Predictions of a model fitted to DFT for known or invented materials (not calculations).

Cu2GaSe3 (space group Cc)
functional: ML-DFT-r2SCAN
ρ(300 K): 38.0 micro-ohm cm

trigonal Ag1 B3 Rh2 (space group P-3m1)
functional: ML-DFT-r2SCAN
ρ(300 K): 21.2 micro-ohm cm